Approximate values: calculated results with some random noise added.

For P migration by the vacancy mechanism in CdTe (F-43m, zinc-blende, on Te's site, paired with a vacancy of Te, charge +1), the approximate DFT-HSE06 migration barrier (in all three dimensions) is about 1.84 eV.
We consider diffusion of interstitial bromine in monoclinic hafnium dioxide (q=+1), for which the approximate DFT-HSE06 migration barrier (within the (1 0 0) plane) is 2.2 eV.
Our approximate DFT-HSE06 estimate of the migration barrier (in all three dimensions) for diffusion of interstitial calcium in rhombohedral yttrium oxide fluoride (q=+2) (remark: In r2SCAN the search met a form with two or more host atoms on other elements' sites, 2.2 eV under the path's top) is 3.5 eV.
With exchange and correlation described by approximate DFT-HSE06, the migration barrier (along [0 0 1]) for diffusion of interstitial magnesium in α-quartz germanium oxide (q=+2) is about 0.30 eV.
Result for diffusion of interstitial silver in rutile germanium oxide (q=+1), approximate DFT-HSE06 level, migration barrier (along [0 0 1]): about 0.24 eV.
The value we adopt for the approximate DFT-r2SCAN migration barrier (along [0 0 1]) of diffusion of interstitial lanthanum in polar orthorhombic hafnium dioxide (q=+3) (remark: In r2SCAN a form with the displaced host atom further from the guest, or the host further rearranged, lies up to 0.3 eV below the lowest compact form; The r2SCAN search in 96 sites also met a path whose top is at only about 2.9 eV) is about 2.9 eV.
With the approximate DFT-HSE06 functional, the migration barrier (along [0 0 1]) for diffusion of interstitial argon in α-quartz germanium oxide (q=0) works out to 0.14 eV.
In this work, the migration barrier (in all three dimensions) for Be migration by the interstitial mechanism in CdTe (F-43m, zinc-blende, charge +2) at the approximate DFT-r2SCAN level is 0.1 eV.
